## junction between β-(Al0.75In0.25)2O3 and β-Al0.25In0.25Ga1.5O3, (−201) orientation, at the in-plane lattice constant of β-In0.25Ga1.75O3
an ML model of a dielectric-dependent hybrid + spin-orbit coupling results
remark: this method failed a lab check
barrier height for holes going from β-Al1.5In0.5O3 to β-Al0.25In0.25Ga1.5O3: -0.22 eV

## Ba2YSbO6 in Fm-3m, tin-for-antimony substitution (SnSb)
ML-r²SCAN with HSE06 band edges results
remark: further charges may be stable
acceptor ionization energy (0/-1): 0.87 eV